Surrogate-model predictions

ML-estimated HSE06 gives La on Hf's site next to Ni on Hf's site in monoclinic HfO2 a binding energy (positive if they attract) (La_Hf(-1) + Ni_Hf(-1) → La_Hf–Ni_Hf(-2)) of 0.37 eV.